Output of a DFT surrogate for materials that may not exist (not simulated directly):

GeBi6Te2S8 (space group Pnma), (1 1 0)-oriented surface, from the bulk band edges by ML-r²SCAN+rVV10 -> ionization potential (IP) 5.33 eV
a-Te29S58Ge13 by ML-r²SCAN+rVV10 (remark: a learned potential made the glass) -> mass per unit volume 3.64 g/cm³
Li3NbO4 (space group C2/m) by ML-DFT-r2SCAN -> static k value 30.5
CdCaK2P2 (space group Ibam) by ML-r²SCAN+rVV10 -> ΔE_f -0.75 eV per atom
S4At2O15 (space group P1) by ML-DFT-r2SCAN -> r2SCAN-BTE orientationally averaged lattice thermal conductivity at 300 K in the isotopically pure limit 0.86 W/m-K
Pt2ZnO3F4 (space group Pmn21) by ML-HSE06+D3 -> predicted electronic band gap 2.66 eV
InMgBa6 (space group I4/mmm) by ML-DFT-r2SCAN -> ΔE_f -0.15 eV per atom
Td-MoTe2 contact to single-layer PdS2 by ML-r²SCAN+rVV10 -> rigid work of separation 0.28 J m-2
amorphous 59.7GeO2-29.9Ta2O5-10.4ZrO2 (mol%) by ML-r²SCAN with HSE06's shift (remark: a learned potential made the glass; this method failed a lab check) -> predicted Tauc-plot optical bandgap 5.00 eV
junction between NaNb0.75Ta0.25O3 and YLuO3, strained to SrTiO3 (001) by an ML model of a dielectric-dependent hybrid+SOC (remark: this method failed a lab check) -> valence band offset of NaTa0.25Nb0.75O3 with respect to YLuO3 -0.55 eV
K2Cu2Se3O9 (space group C2/m) by ML-DFT-r2SCAN -> predicted electronic band gap 1.32 eV
In(101) on top of Bi2O3(−101) by ML-r²SCAN+rVV10 with HSE06 band edges -> Φ_Bn 1.21 eV
hexagonal TaB2(10-12) on top of tetragonal CuAlTe2(001) by ML-r²SCAN+rVV10 with HSE06 band edges (remark: this method failed a lab check) -> Φ_Bn 1.71 eV
SnSiSe3 (space group P21), (0 1 2)-oriented surface, from the bulk band edges by ML-DFT-HSE06 -> ionization potential (IP) 5.75 eV
GaMgBGeAs4 (space group P-421m) by ML-DFT-r2SCAN -> ΔE_f -0.21 eV per atom
junction between CaSnO3 and LaSc0.5Al0.5O3, strained to Sr0.5Pb0.5Hf0.75Ti0.25O3 (001) by an ML model of a dielectric-dependent hybrid+SOC (remark: this method failed a lab check) -> conduction band offset of LaAl0.5Sc0.5O3 with respect to CaSnO3 2.31 eV
YIr2 in contact with 4H-SiC(0001) by ML-DFT-r2SCAN -> interface energy E_int 1.25 J m-2
a-As8Ge8Se66S18 by ML-r²SCAN+rVV10 (remark: a learned potential made the glass) -> energy of formation from the elements 0.00 eV per atom
cubic YNi2(110) grown on TiO2(100) (P42/mnm) by ML-r²SCAN+rVV10 (remark: this method failed a lab check) -> interfacial work of separation 2.29 J m-2
TlGaSn7 (space group P-43m) by ML-DFT-r2SCAN -> average linear thermal expansion coefficient at 300 K 8.6 ppm/°C
ordered Mg0.25Zn0.75Ir (space group R3c) by ML-DFT-r2SCAN -> bulk resistivity at room temperature 9.8 uOhm cm
W3V2O14 (space group P21/m) by ML-DFT-r2SCAN -> incompressibility 57 GPa
CeHf4As2N (space group P-3m1) by ML-DFT-r2SCAN -> predicted electronic band gap 0.00 eV
Ba24FeZr5O36 (space group P1), Zr migration by the interstitial mechanism, charge: 2, path: the easiest by ML-HSE06 on a learned potential's paths -> diffusion energy barrier 1.76 eV